{"compound": "junction between SrZr0.25Hf0.75O3 and Sr0.5Pb0.5Hf0.25Ti0.75O3 on a (001) LaScO3 substrate", "method": "an ML model of a dielectric-dependent hybrid+SOC", "remark": "this method failed a lab check", "band offset CBM(Sr0.5Pb0.5Hf0.25Ti0.75O3) − CBM(SrZr0.25Hf0.75O3) [eV]": -2.1}
{"compound": "Al host with Cd solute at T = 650 K", "method": "ML-r²SCAN", "intergranular segregation free energy [eV]": -0.4}
{"compound": "BaCaV2O7(100)", "space_group": "Pnma", "system": "from the bulk band edges", "method": "ML-HSE06", "ionization potential [eV]": 7.7}
{"compound": "Ca3Pd2Cu2", "space_group": "C2/m", "method": "ML-r²SCAN", "shear modulus G [GPa]": 24}
{"compound": "Ca3SbP", "space_group": "P63/mmc", "method": "ML-r2SCAN+rVV10", "B0 [GPa]": 40}
{"compound": "amorphous (Ta0.74Nb0.26)2O5", "method": "ML-r2SCAN+rVV10", "remark": "a learned potential made the glass", "energy of formation ΔEf [eV per atom]": -3.0}
{"compound": "SrTi2La2", "space_group": "Cm", "method": "ML-r²SCAN", "B0 [GPa]": 28}
{"compound": "HfCoSi", "space_group": "P63/mmc", "system": "V_Hf[0], in the hafnium-rich limit", "method": "ML-r²SCAN", "energy of formation [eV]": 3.8}
{"compound": "TiGa31P32(210)", "space_group": "P-43m", "method": "ML-r2SCAN+rVV10", "surface formation energy [J/m^2]": 1.3}
{"compound": "MgMnI2O7", "space_group": "P21", "method": "ML-r²SCAN", "high-frequency dielectric constant ε∞ (r2SCAN)": 3.7}
{"compound": "SrHfTeO6", "space_group": "P-31c", "method": "ML-r²SCAN", "remark": "without LO-TO splitting", "highest phonon wavenumber at q = 0 (without LO–TO splitting) [1/cm]": 705}
{"compound": "Bi3AlO6 (bismuth aluminum oxide)", "space_group": "No. 9", "system": "Bi antisite on the Al site", "method": "ML-DD-RSH-CAM", "remark": "further charges may be stable", "donor level (+/0) above Ev [eV]": 1.8}
{"compound": "Cu(111) on Ta2C(0001) (anti-CdI2 structure)", "method": "ML-r2SCAN+rVV10", "remark": "this method failed a lab check", "work of separation W_sep [J/m^2]": 4.4}
{"compound": "Cs4HgCdAsP", "space_group": "R3m", "system": "Cd vacancy, in the growth that favours it most", "method": "ML-r2SCAN+rVV10 with HSE06 band edges", "remark": "further charges may be stable", "ΔHf (EF = E_VBM + Eg/2) [eV]": 1.0}
{"compound": "amorphous Se-As-Ge-S (27 at.% As, 22 at.% Ge and 13 at.% S, balance Se)", "method": "ML-r2SCAN+rVV10", "remark": "a learned potential made the glass", "mass density [g/cm3]": 4.1}
{"compound": "monolayer PdSe2 on AuAl2(111)", "method": "ML-r2SCAN+rVV10 with HSE06 band edges", "remark": "this method failed a lab check", "Schottky barrier Φn [eV]": 0.9}